Values estimated by a neural network for possibly hypothetical materials

crystal & space group & system & method & impurity solution energy relative to its pure element [eV] \\
\hline
Ag & P6$_3$/mmc & dilute Rh solute & ML-r²SCAN & 0.78 \\
Pd & - & dilute P solute & ML-r²SCAN & -0.94 \\
Ta & P6$_3$/mmc & dilute Se solute & ML-r²SCAN & -0.02 \\
Mo & Im-3m & dilute Ti solute & ML-r²SCAN & -0.98 \\
Al & Fm-3m & dilute Os solute & ML-r²SCAN & -1.43 \\
Pt & - & dilute Ta solute & ML-r²SCAN & -3.84 \\
Ga & R$\bar{3}$m & dilute Sn solute & ML-r2SCAN+rVV10 & 0.66 \\